Rough figures, taken from calculations and perturbed at random

Calculations on migration of the Cl_O–Va_O pair in bixbyite scandium oxide (charge state +3) with approximate HSE06 yield a migration barrier (in all three dimensions) of 2.32 eV.

With approximate r2SCAN, we obtain for Li migration by the vacancy mechanism in CaF2 (Fm-3m) (fluorite-type, on Ca's site, paired with a vacancy of Ca, charge -3) (remark: The guest and the vacancy have formal charges of one sign, so they may repel, and be kept together only by the definition) a migration barrier (in all three dimensions) of 1.87 eV.

Calculations on Ca interstitial migration in zinc blende ZnS (charge state +2) with approximate HSE06 yield a migration barrier (in all three dimensions) of 0.8 eV.

With approximate HSE06, we obtain for Ni interstitial migration in 3C-silicon carbide (charge state 0) a migration barrier (in all three dimensions) of 2.2 eV.